1. Pb3ThF6 (space group P-31m): ML-r2SCAN+rVV10 formation energy per atom -2.88 eV/atom
2. Ir(100)/GaTe monolayer: ML-r2SCAN+rVV10 with HSE06 band edges (remark: this method failed a lab check) n-type Schottky barrier height 0.92 eV
3. monoclinic C19H15NOS2 (space group P2_1), (102)-oriented surface: ML-r2SCAN+rVV10 surface energy per unit area 0.11 J m-2
4. triclinic La2Mo2O9 (LAMOX) (space group P-1), La diffusion via vacancies, ion charge: 3, path: the easiest: ML-HSE06 on a learned potential's paths migration energy ΔEm 2.28 eV
5. amorphous Ga28Se42Te30: ML-r2SCAN+rVV10 (remark: a learned potential made the glass) Young modulus 25.0 GPa
6. Te-Ba-B-O glass (cation ratio Te:Ba:B = 66:28:6): ML-r2SCAN+rVV10 (remark: a learned potential made the glass) density ρ 5.27 g cm⁻³
7. K3La2CeSe6 (space group C2/m): ML-r2SCAN high-frequency dielectric constant ε∞ (r2SCAN) 4.61
8. Ta9Zn2NiO48 (space group P63/m): ML-r2SCAN formation energy per atom -1.76 eV/atom
9. tetragonal Cu3PSe4 (copper selenophosphate) (space group I-42m), Mg incorporated on the Cu sublattice: ML-HSE06 (remark: further charges may be stable) trap level Et − Ev (+1/0) 0.93 eV
10. Al3Au on amorphous ZrO2: ML-r2SCAN (remark: a learned potential made the glass; this method failed a lab check) eWF 3.62 eV
11. orthorhombic NiGa2S4 (nickel gallium sulfide) (space group Imma): ML-r2SCAN formation energy per atom -0.71 eV/atom
12. cubic PtSn2 (space group P2_13): ML-r2SCAN resistivity ρ at 300 K 25.3 μΩ cm
13. Si-Te-In-Zn-O glass (cation ratio Si:Te:In:Zn = 32:29:24:15): ML-r2SCAN+rVV10 (remark: a learned potential made the glass) formation energy E_f -2.00 eV/atom
14. amorphous SiO2/HfO2 with an oxide layer of 75% Gd and 25% Sn: ML-r2SCAN (remark: a learned potential made the glass; this method failed a lab check; the HfO2 is largely crystalline) ΔVth -0.359 V
15. Ta-Ti-Lu-O glass (cation ratio Ta:Ti:Lu = 46:35:19): ML-r2SCAN+rVV10 (remark: a learned potential made the glass) density ρ 6.89 g cm⁻³
16. rhombohedral Li2B (space group R3m): ML-r2SCAN+rVV10 formation energy per atom -0.03 eV/atom
17. orthorhombic SiO2 (silicon dioxide) (space group Pca2_1), (100)-oriented surface, from the bulk band edges: ML-HSE06 ionization potential 10.50 eV
18. monoclinic Pd(ClO3)2 (space group P2_1/c): ML-r2SCAN and r2SCAN+rVV10 high-frequency dielectric constant 4.05
19. Sr0.5Pb0.5SnO3/SrZr0.75Ti0.25O3 on NdGaO3(001): an ML model of a dielectric-dependent hybrid with spin–orbit coupling (remark: this method failed a lab check) valence band offset (Sr0.5Pb0.5SnO3 relative to SrZr0.75Ti0.25O3) 0.95 eV
20. monoclinic BaHfMg2Se4S (space group P2_1/c): ML-r2SCAN+D4 isotopically pure average lattice thermal conductivity at 300 K (r2SCAN, BTE) 1.22 W m⁻¹ K⁻¹
21. Au(110)/WSe2 monolayer: ML-r2SCAN+rVV10 ideal work of separation (unrelaxed) 0.75 J m-2
22. amorphous Sn68Na22Ga10 oxide: ML-r2SCAN+rVV10 (remark: a learned potential made the glass) Young modulus 104 GPa
23. tetragonal LaNi2Ge2 (space group I4/mmm), (104)-oriented surface: ML-r2SCAN surface energy per unit area 1.18 J m-2
24. amorphous Ba0.7Al0.3O1.15/MoS2 monolayer gate stack: ML-r2SCAN with hybrid band edges (remark: a learned potential made the glass; this method failed a lab check) conduction band offset (Ba0.7Al0.3O1.15 relative to MoS2) 3.31 eV